Estimates from a network trained on simulations (not first-principles results):

Calculations on a dilute Ga impurity in bcc W with ML-r²SCAN yield a heat of solution ΔH_sol from the pure element of 0.75 eV.